Surrogate-model predictions

With ML-predicted HSE06, we obtain for a single O vacancy with the Te_O substitutional defect as its nearest neighbour in alpha-Al2O3 in R-3c an energy lowering upon pairing, Te_O(0) + v_O(0) → Te_O–v_O(0) of 1.11 eV.
With ML-estimated HSE06, we obtain for the nearest-neighbour configuration of Ni occupying one Sn site and Nb occupying one Sn site in rutile SnO2 a binding energy (positive if they attract) (Nb_Sn(+1) + Ni_Sn(0) → Nb_Sn–Ni_Sn(+1)) of 0.25 eV.
Calculations on the As_Si-Li_i pair in alpha-quartz SiO2 in P3221 with ML-estimated HSE06 yield a binding energy (positive if they attract) (between neutral defects) of 4.89 eV.
Calculations on the Si_P-Na_i pair in zinc-blende GaP in F-43m with surrogate HSE06 yield a binding energy in the neutral charge state of 2.74 eV.
With estimated HSE06, we obtain for a complex of Be on the La site and Fe on the La site in hexagonal La2O3 in P-3m1 an energy released by the reaction Be_La(+1) + Fe_La(0) → Be_La–Fe_La(+1) of 0.66 eV.
With surrogate HSE06, we obtain for lithium substituting for aluminum next to yttrium on the lanthanum site in rhombohedral perovskite LaAlO3 (remark: shallow levels aren't counted) a transition level above valence band (+2/+1) of 0.21 eV.
With ML-HSE06, we obtain for F on C's site next to Ge on C's site in diamond (C) a binding energy (attraction positive) for F_C(-1) + Ge_C(0) → F_C–Ge_C(-1) of 3.08 eV.
Calculations on a complex of a Ba atom occupying a Ga site and Sc at a Ga site in zinc-blende GaSb with ML-HSE06 (remark: shallow levels aren't counted) yield a 0/-1 charge-state transition energy above the VBM of 0.04 eV.
Calculations on substitutional F on the S site paired with Zr occupying one Mo site at nearest-neighbour distance in 2H-MoS2 in P63/mmc with surrogate HSE06 yield a binding energy (positive if they attract) (Fermi level at mid-gap) of 1.4 eV.
With ML-predicted HSE06, we obtain for a complex of a phosphorus atom occupying a gallium site and zinc in place of one gallium atom in β-Ga2O3 in C2/m an energy gain upon P_Ga(0) + Zn_Ga(-1) → P_Ga–Zn_Ga(-1) of 0.22 eV.
With surrogate HSE06, we obtain for the Ge_Zn-I_Te complex in ZnTe in F-43m a binding energy for Ge_Zn(+2) + I_Te(+1) → Ge_Zn–I_Te(+3) of -0.85 eV.
Calculations on a complex of a C atom at an interstitial site and an extra, interstitial Cl atom in B1 MgO with estimated HSE06 (remark: shallow levels aren't counted) yield a transition level above valence band (-2/-3) of 5.64 eV.
With ML-estimated HSE06, we obtain for the 1NN complex of substitutional Mn on the Hf site with the Ta_Hf substitutional defect in o-HfO2 in Pca21 (remark: shallow levels aren't counted) a -4/-6 thermodynamic level below the CBM of 0.39 eV.
With estimated HSE06, we obtain for vanadium (V, which isn't a vacancy) on C's site next to a vacancy of C in 4H-SiC in P63mc (remark: shallow levels aren't counted) an acceptor ionization energy (-/0) of 2.21 eV.
Calculations on Te hopping via vacancies in Sc2O3 in Ia-3 (bixbyite, on O's site, paired with a vacancy of O, charge +2) with ML-estimated HSE06 yield a diffusion barrier of 2.54 eV.
Calculations on beryllium at an aluminum site next to a nitrogen atom at an interstitial site in zinc-blende AlAs in F-43m with ML-estimated HSE06 (remark: shallow levels aren't counted) yield a transition level below conduction band (0/-1) of 1.09 eV.
With ML-HSE06, we obtain for interstitial Hf, q = +4 in Si in Fd-3m (diamond-cubic) a kinetic barrier to long-range diffusion of 1.71 eV.
Calculations on beryllium at a zinc site paired with potassium replacing a zinc atom in InGaZnO4 in P2/m (an ordered alloy) with surrogate HSE06 yield a pair binding energy (Be_Zn(0) + K_Zn(+1) → Be_Zn–K_Zn(+1)) of 0.84 eV.
Calculations on Ta on Ti's site next to Y on Sr's site in antiferrodistortive SrTiO3 with ML-estimated HSE06 yield a defect-pair binding energy for Ta_Ti(+1) + Y_Sr(+1) → Ta_Ti–Y_Sr(+2) of -0.16 eV.
Calculations on the Ti_B-V_B complex in cubic BN with ML-predicted HSE06 yield a binding energy with the Fermi level at the valence band's top of 0.8 eV.
With surrogate HSE06, we obtain for an extra, interstitial H atom beside Na on the Ti site in anatase TiO2 (remark: shallow levels aren't counted) a (+1/0) level measured from the valence band maximum of 1.07 eV.
Calculations on Mn(i) in the +3 charge state in ZnO (wurtzite) with ML-HSE06 yield a rate-limiting migration barrier of 0.95 eV.
Calculations on the nearest-neighbour pair of substitutional Nb on the Zr site and the Mn_i defect in monoclinic ZrO2 in P21/c with estimated HSE06 yield a binding energy (positive if they attract) (Nb_Zr(+1) + Mn_i(0) → Nb_Zr–Mn_i(+1)) of 0.31 eV.
With surrogate r2SCAN, we obtain for Si_i in the -2 charge state in SnO (tetragonal) a migration energy of 0.84 eV.
Calculations on a missing oxygen atom beside a carbon atom occupying an oxygen site in bixbyite Y2O3 with ML-predicted HSE06 (remark: shallow levels aren't counted) yield a ε(-1/-2) − E_V of 5.01 eV.
Calculations on the +1 state of mobile interstitial Hf in Si2N2O in Cmc21 (orthorhombic) with surrogate r2SCAN yield a hopping barrier for long-range diffusion of 1.07 eV.
Calculations on an interstitial vanadium atom complexed with a N dopant on a F site in calcium fluoride (CaF2) in Fm-3m with ML-predicted HSE06 (remark: shallow levels aren't counted) yield a double acceptor level (1-/2-) above Ev of 8.85 eV.
Calculations on a Be_Cd substitution next to a H_i interstitial in zinc-blende CdTe in F-43m with ML-HSE06 (remark: shallow levels aren't counted) yield a +1/-1 thermodynamic level below the CBM of 0.18 eV.
Calculations on Y on the Zn site paired with an O interstitial in sphalerite (ZnS) with ML-predicted HSE06 yield a pair binding energy for a Fermi level at the conduction band's bottom of 1.2 eV.
With surrogate HSE06, we obtain for one Sn atom in place of a host Zr atom in the first coordination shell of an interstitial F atom in zircon-type ZrSiO4 a reaction energy gain for Sn_Zr(0) + F_i(0) → Sn_Zr–F_i(0) of 0.04 eV.
With ML-HSE06, we obtain for a single Y atom replacing Ga and P at a site normally held by N on neighbouring sites in wurtzite GaN a binding energy for P_N(+1) + Y_Ga(0) → P_N–Y_Ga(+1) of -0.18 eV.
With surrogate HSE06, we obtain for the Ga_N substitutional defect adjacent to an interstitial Cr atom in wurtzite AlN (remark: shallow levels aren't counted) a transition level above valence band (+3/+2) of 1.01 eV.